ML-r²SCAN gives Ta3Sc3GdAsO12 (P21, No. 4) a net spin moment of 0.005 Bohr magnetons per atom.